# Approximate values from a learned model for materials that may not exist (not first-principles results)

[ML-r2SCAN meta-GGA] monoclinic NH4RbBeF4 (C2/c, monoclinic): m_h = 19.8 m₀
[ML-r²SCAN+rVV10] monoclinic TeH6O8As2Pu (P2_1/c, monoclinic): m_h = 7.7 m₀